## (010) HfRuS4 surface in #65
ML-r2SCAN results
E_ad of H using r²SCAN: 0.2 eV

## LiPd2Sb in Fm-3m, (110) surface
ML-RPBE results
RPBE ΔE_ads(*N): 1.6 eV

## (110) Ta5W17GeBi surface in #107
ML-r2SCAN results
E_ad of H using r²SCAN: -1.0 eV

## MgCrO4 in P3121, (10-12) surface
ML-r2SCAN results
E_ad of S using r²SCAN: 0.7 eV

## (103) ZrMnSi2 surface in #71
ML-r2SCAN results
E_ad of Cl using r²SCAN: -2.3 eV

## (100) V2O5 surface in #12
ML-r2SCAN results
energy of adsorption of CO (r²SCAN meta-GGA): -0.2 eV

## (100) MnZn7 surface in #225
ML-RPBE results
DFT-RPBE OH adsorption energy: -0.2 eV

## VPt in Pmma, (001) surface
an ML model of the study of adsorption in HSE06 (starting from r2SCAN's structures) results
E_ad of H using HSE06: -0.7 eV

## (10-14) ZrVC2 surface in #166
ML-RPBE results
RPBE ΔE_ads(*N): -0.1 eV

## (130) Ba4ZrMnInS9 surface in #36
ML-RPBE results
RPBE ΔE_ads(*N): 1.4 eV

## (10-10) PtIn surface in #194
ML-RPBE results
RPBE ΔE_ads(*H): -0.2 eV

## (130) Li3Cu3In surface in #63
an ML model of the study of adsorption in HSE06 (starting from r2SCAN's structures) results
energy of adsorption of COOH from the Heyd–Scuseria–Ernzerhof (HSE06) functional: -1.6 eV

## (101) Co2FeN3 surface in #44
ML-RPBE results
RPBE ΔE_ads(*H): -0.6 eV

## (111) Cr7Ga surface in #225
ML-r2SCAN results
energy of adsorption of CO (r²SCAN meta-GGA): -2.5 eV

## (01-1) In7RhO12 surface in #2
an ML model of the study of adsorption in HSE06+D4 (starting from r2SCAN's structures) results
H adsorption energy (HSE06+D4): -1.2 eV

## (112) Mn3GeC surface in #63
ML-r2SCAN results
E_ad of Cl using r²SCAN: -1.5 eV

## (110) CrNi2 surface in #71
an ML model of the study of adsorption in HSE06+D4 (starting from r2SCAN's structures) results
H adsorption energy (HSE06+D4): -0.9 eV

## (11-1) CdV2O6 surface in #15
an ML model of the study of adsorption in HSE06+D4 (starting from r2SCAN's structures) results
E_ads of CO (HSE06+D4): -0.3 eV

## (101) Rb2TcI4Au2 surface in #139
an ML model of the study of adsorption in HSE06+D4 (starting from r2SCAN's structures) results
E_ads of CO (HSE06+D4): -0.9 eV

## (011) PbTiO3 surface in #54
an ML model of the study of adsorption in HSE06+D4 (starting from r2SCAN+rVV10's structures) results
H adsorption energy (HSE06+D4): 0.7 eV

## (110) SrAuC surface in #109
an ML model of the study of adsorption in HSE06 (starting from r2SCAN's structures) results
E_ad of H using HSE06: -0.4 eV

## (010) Bi3Mo4O16 surface in #9
ML-RPBE results
RPBE ΔE_ads(*H): -0.5 eV

## Mg4Ni5Ge4 in P-43m, (100) surface
an ML model of the study of adsorption in HSE06 (starting from r2SCAN's structures) results
E_ad of O using HSE06: -0.8 eV

## (001) BaZrO3 surface in #62
an ML model of the study of adsorption in HSE06+D4 (starting from r2SCAN's structures) results
F adsorption energy (HSE06+D4): 0.4 eV